Machine-learning estimates, not calculations

Calculations on GeSe(100) (Pnma) grown on MgF2(101) (P42/mnm) with ML-estimated r2SCAN+rVV10 yield an ideal work of separation of 0.3 J m-2.
With ML-estimated r2SCAN+rVV10, we obtain for Ba2ZnN2(101) (I4/mmm) grown on SrWO4(101) (I41/a) an ideal work of separation of 0.8 J m-2.
Calculations on Pb(001) on cubic perovskite-structured KMgF3(110) with ML-estimated r2SCAN+rVV10 (remark: this method failed a lab check: a work of adhesion's change between two substrates) yield an ideal work of separation of 0.3 J m-2.
With ML-estimated r2SCAN+rVV10, we obtain for LuPd(111) (Pm-3m) grown on Hf(10-10) (P63/mmc) an ideal work of separation of 3.1 J m-2.
With ML-estimated r2SCAN+rVV10, we obtain for Nb(110) on CaMoO4(001) (scheelite structure) (remark: this method failed a lab check: a work of adhesion's change between two substrates) an ideal work of separation of 2 J m-2.
Calculations on Cd(10-10) (P63/mmc) grown on GaP(110) (F-43m) with ML-estimated r2SCAN+rVV10 (remark: this method failed a lab check: work of separation) yield an ideal work of separation of 0.8 J m-2.
Calculations on Pm-3m MgAu(110) on I-42m Cu2CdGeSe4(001) with ML-estimated r2SCAN+rVV10 (remark: this method failed a lab check: work of separation) yield an ideal work of separation of 0.9 J m-2.
Calculations on P-6m2 InSe(0001) on P-3m1 Pr2O2S(0001) with ML-estimated r2SCAN+rVV10 yield an ideal work of separation of 0.5 J m-2.
Calculations on W2C(010) (Pbcn) grown on DyCl3(010) (Cmcm) with ML-estimated r2SCAN+rVV10 (remark: this method failed a lab check: work of separation) yield an ideal work of separation of 1 J m-2.
With ML-estimated r2SCAN+rVV10, we obtain for P42/mnm TaO2(110) on P-3m1 Ge2As2Te5(0001) (remark: this method failed a lab check: work of separation) an ideal work of separation of 0.7 J m-2.
Calculations on SrF2(111) (Fm-3m) grown on Cr2O3(0001) (R-3c) with ML-estimated r2SCAN+rVV10 yield an ideal work of separation of 0.9 J m-2.
With ML-estimated r2SCAN+rVV10, we obtain for NbP(101) (I41md) grown on TiO2(110) (P42/mnm) (remark: this method failed a lab check: work of separation) an ideal work of separation of 0.9 J m-2.
With ML-estimated r2SCAN+rVV10, we obtain for Ta(110) on orthorhombic perovskite-structured LaScO3(010) (remark: this method failed a lab check: a work of adhesion's change between two substrates) an ideal work of separation of 2 J m-2.
Calculations on Ag(111) (Fm-3m) grown on CrI3(0001) (R-3) with ML-estimated r2SCAN+rVV10 (remark: this method failed a lab check: work of separation) yield an ideal work of separation of 0.5 J m-2.
Calculations on ScSi(010) (Cmcm) grown on DyH2(111) (Fm-3m) with ML-estimated r2SCAN+rVV10 yield an ideal work of separation of 1.5 J m-2.
Calculations on SrNbO3(010) (Pnma) grown on MoP(10-10) (P-6m2) with ML-estimated r2SCAN+rVV10 yield an ideal work of separation of 2 J m-2.